crystal  symmetry  theory  result
Li4Al3Fe3Sb2O16  Cm  ML-r²SCAN+U  shear modulus 82 GPa
(0001) TlLaZr2Se6 surface  P-31m  ML-r2SCAN  ionization energy 5.11 eV